Crystal, Symmetry, Theory, ΔH_f [eV atom⁻¹]
tetragonal Tb6Al3Ag4Pt2, "P4/mbm, no. 127", ML-r²SCAN+rVV10, -0.7